A fitted model's guesses for real and hypothetical materials (not first-principles results):

1. Hf4N (C2/m), (20-1) facet: ML-RPBE C adsorption energy (RPBE) 0.42 eV
2. LaCo5P3 (P-1), (001) surface: ML-r2SCAN work function Φ 2.91 eV
3. Bi2GaRa4B6N3O13 (P-1): ML-r2SCAN hole effective mass mh* 4.7 m_0
4. SrZrO3/Ba0.5Sr0.5ZrO3 on LaGaO3(001): an ML model of a dielectric-dependent hybrid with spin–orbit coupling (remark: this method failed a lab check) conduction-band offset (Ba0.5Sr0.5ZrO3 minus SrZrO3) -0.35 eV